Machine-learning estimates

At the ML-r²SCAN+rVV10 level, an AgGa2PS2(001) slab in I-4m2, #119 shows an E_vac − E_VBM of 5.10 eV.
According to ML-r²SCAN+rVV10, trigonal SrMg2Sb2(10-11)/trigonal Nd2O2Se(01-11), lattice match 2 (remark: this method failed a lab check) has a separation work of 0.72 J/m2.